Output of a DFT surrogate for materials that may not exist (not simulated directly):

We ran ML-r2SCAN+rVV10 on CuMnAs (001) (P4/nmm) with a gallium fluoride (01-12) (R-3c) overlayer (remark: this method failed a lab check) and found that its work of separation is 0.98 J m⁻². We ran ML-r2SCAN on LaSeF (space group P-6m2, No. 187) and found that its m_h* is 1.06 m_0. We ran ML-r2SCAN on Ca3In2As2Se2S (space group Imm2, No. 44) and found that its B_0 is 48.8 GPa. We ran ML-HSE06 on a learned potential's paths on strontium vacancy (V_Sr) diffusion in Sr2InAlSe5 (space group P63/mmc, No. 194) (ion charge: 2, path: the easiest) and found that its migration barrier E_m is 0.84 eV. When NiFe2O4 (space group P21/c, No. 14) is calculated with ML-r2SCAN+U and HSE06, the clamped-ion dielectric permittivity ε(∞) is 5.42. We ran ML-r2SCAN+rVV10 on silver aluminum sulfide (110) (I-42d) with an AuSn (10-10) (P63/mmc) overlayer (remark: this method failed a lab check) and found that its work of separation is 0.70 J m⁻². When the MgSe1−xTex (x = 0.1875)/InxAl1−xAs (x = 0.625) interface grown on InP(001) is calculated with ML-HSE06 + SOC (remark: this method failed a lab check), the hole barrier from the first layer into the second layer is -1.12 eV. When the InxGa1−xSb (x = 0.25)/indium arsenide interface grown on InAs(001) is calculated with ML-HSE06 + SOC (remark: this method failed a lab check), the electron barrier from the first layer into the second layer is -0.81 eV. We ran an ML model of the study of adsorption in HSE06+D4 (starting from r2SCAN's structures) on the (0 4 1) surface plane of Hf2Pd5Sn (space group Pbam, No. 55) and found that its energy of adsorption of CH3 from the D4-corrected HSE06 hybrid functional is 0.09 eV. When P42/mnm FeGa3(111) on F-43m ZnSe(110) is calculated with ML-r2SCAN+rVV10 with HSE06 band edges, the hole barrier from the film into the substrate is 0.91 eV. When K2Ni(SO4)2·2H2O (space group P-1) is calculated with ML-r2SCAN+U (remark: without LO-TO splitting), the ω_max(Γ) is 3631 cm⁻¹. When alumina with a crystalline TaAlC2 metal gate is calculated with ML-r2SCAN (remark: a learned potential made the glass), the unrelaxed W_sep is 1.67 J m⁻². We ran ML-r2SCAN on Y2AsO4(PO4) (space group I-4m2, No. 119) and found that its predicted bandgap is 5.33 eV. When (Ta2O5)0.481(TeO2)0.519 glass is calculated with ML-r2SCAN with HSE06's shift (remark: a learned potential made the glass; this method failed a lab check), the predicted optical band gap (Tauc) is 4.12 eV. We ran ML-HSE06 on ordered As2Se1.5S1.5 (space group Pmc21, No. 26) and found that its predicted bandgap is 1.29 eV. When the (105) surface of Ir2GaB2 (space group I4/mmm) is calculated with ML-r2SCAN, the workfunction is 4.81 eV. We ran ML-r2SCAN on V4SiS8 (space group F-43m) and found that its E_form is -1.09 eV/atom. When CuBiYO6 (space group P-31c, No. 163) is calculated with ML-r2SCAN+U, the unscreened plasma frequency is 1.29 eV. When Ni2CoS6 (space group Pbca, No. 61) is calculated with ML-r2SCAN, the resistivity ρ at 300 K is 65 μΩ cm. We ran ML-r2SCAN on BeAl10O16 (space group R3m, No. 160) and found that its r2SCAN-BTE orientationally averaged lattice thermal conductivity at 300 K in the isotopically pure limit is 26.5 W m⁻¹ K⁻¹. We ran ML-HSE06 + SOC on Zn0.625Mg0.375S0.5625Se0.4375/Ge on Si0.875Ge0.125(001) (remark: this method failed a lab check) and found that its hole barrier from the first layer into the second layer is -2.14 eV. We ran ML-r2SCAN on zirconia with a crystalline IrW metal gate, with 4.5 O/nm² at the interface (remark: a learned potential made the glass) and found that its unrelaxed W_sep is 3.18 J m⁻². When the (0 1 0) surface plane of Ho2MgTiS6 (space group P21/c, No. 14) is calculated with ML-r2SCAN+rVV10 (remark: 4f levels left out), the E_vac − E_VBM is 6.35 eV. We ran ML-r2SCAN+rVV10 on Bi2GeS5 (space group P-1, No. 2) and found that its r2SCAN-BTE orientationally averaged lattice thermal conductivity at 300 K in the isotopically pure limit is 0.83 W m⁻¹ K⁻¹.